The following values are all machine-learning estimates of the named functional's results, rather than calculations or measurements. Some random noise has been added.

Surrogate r2SCAN puts the relaxed separation energy per unit area for Cu (111) deposited over 1.0e15 N atoms per square centimetre on rhombohedral MoB2-type MoB2 (10-14) (remark: not checked against measurements) at about 2.14 J m-2.
Property: separation energy per unit area (after relaxation, impurity kept on the side that minimizes the energy); system: the interface between Mo (110) and TaN-terminated ε-Fe2N-type Ta2N (10-11) containing N at a dose of 5.6e14 cm^-2 (remark: this method has passed no lab check, and failed one on pairs that react); surrogate r2SCAN+rVV10 value: 3.4 J m-2.
The surrogate r2SCAN+rVV10 prediction for the film-substrate work of separation (including relaxation, with the impurity remaining on the surface where it is more stable) of the Ag (111)/Ta-terminated TaN (0001) (ε-TaN type) boundary decorated with O at a coverage of 0.38 ML (remark: this method has passed no lab check, and failed one on pairs that react) is 1.3 J m-2.
Our surrogate r2SCAN estimate of the relaxed work of separation (cost per unit area of detaching the film, with the impurity on the more favourable face) for an interface holding B at a dose of 1.3e15 cm^-2 between Ag (111) and α-MoB-type WB (112) (remark: not checked against measurements) is about 1.43 J m-2.
The surrogate r2SCAN value of the impurity-modified work of separation for Au (001) on α-MoB-type WB (112) with C at a coverage of 0.67 ML between them (remark: not checked against measurements) is 1.5 J m-2.
In surrogate r2SCAN+rVV10, the work of separation (relaxed, with the impurity staying on whichever surface gives the lower energy) associated with the Au (111)/Ta-terminated ε-Fe2N-type Ta2N (0001) stack with H at 0.62 monolayer coverage between the layers (remark: this method has passed no lab check, and failed one on pairs that react) is 2.3 J m-2.
As for Pt (111) on GeO2 (110) (rutile type) with 2.8e14 atoms/cm² of S between them (remark: not checked against measurements), the work of separation (relaxed, with the impurity staying on whichever surface gives the lower energy) with surrogate r2SCAN comes out at about 0.02 J m-2.
Question: For the Bi (0001)/Fe2P-type Pd2Si (10-11) interface with 9.4 atoms/nm² of F (remark: this method has passed no lab check, and failed one on pairs that react), what is the relaxed interfacial work of separation in surrogate r2SCAN+rVV10? Answer: 0.6 J m-2.
Surrogate r2SCAN+rVV10 relaxed separation work (lower of the values for leaving the impurity on the film or on the substrate) for a layer of Ir (111) on a substrate of B-terminated aluminium diboride-type VB2 (0001) with an amount of N equivalent to 0.44 ML sandwiched between them (remark: this method has passed no lab check, and failed one on pairs that react): 1.49 J m-2.
